Rough figures, taken from calculations and perturbed at random

{"compound": "wurtzite AlN", "system": "Ca on Al's site next to Y on Al's site", "method": "approximate HSE06", "binding energy (positive if they attract) (between neutral defects) [eV]": -0.46}